- LaScO3/PbSn0.25Ti0.75O3 on LaGa0.75Sc0.25O3(001): an ML model of a dielectric-dependent hybrid + SOC (remark: this method failed a lab check) valence band discontinuity ΔE<sub>v</sub> (positive if higher in LaScO<sub>3</sub>) -0.96 eV
- Cs<sub>2</sub>GeO<sub>2</sub> in #2, (1 1 1) surface plane: ML-r2SCAN+rVV10 surface energy 0.27 J/m2
- TiP<sub>2</sub>Te<sub>6</sub> in #43, for T = 300 K: ML-r²SCAN isotopically pure κ<sub>ph</sub> 0.83 W/mK
- Sr<sub>4</sub>GeN<sub>4</sub> in #14, (1 1 -1) surface plane, from the bulk band edges: ML-r²SCAN valence band maximum below the vacuum level 2.39 eV
- Ti<sub>2</sub>N (101) (anti-rutile type)–Cu (111) interface: ML-r2SCAN+rVV10 (remark: this method failed a lab check) ideal work of separation (W<sub>sep</sub>) 2.82 J/m2
- Ni<sub>2</sub>GePd<sub>3</sub> in #20, Pd<sub>i</sub> diffusion, path: the easiest: ML-r2SCAN on a learned potential's paths E<sub>m</sub> 0.27 eV
- amorphous Si92H8 at 3.455 g/cm³: ML-r2SCAN+rVV10 (remark: a learned potential made the glass) energy of formation ΔE<sub>f</sub> 0.31 eV per atom
- amorphous Ba62Ca18O13H7 at 2.172 g/cm³: ML-r2SCAN+rVV10 (remark: a learned potential made the glass) energy of formation ΔE<sub>f</sub> -0.59 eV per atom
- Pd<sub>8</sub>La<sub>3</sub>Ca in #160: ML-r²SCAN K<sub>0</sub> 108 GPa
- WTlAsO<sub>6</sub> in #46, (1 1 2) surface plane, from the bulk band edges: ML-HSE valence band maximum below the vacuum level 8.20 eV
- TiCu on CdZnTe2(110): ML-r²SCAN interfacial energy 0.35 J/m2
- LiCl (110) (rock salt type)–Ag (001) interface: ML-r2SCAN+rVV10 with HSE06 band edges n-type barrier height 3.73 eV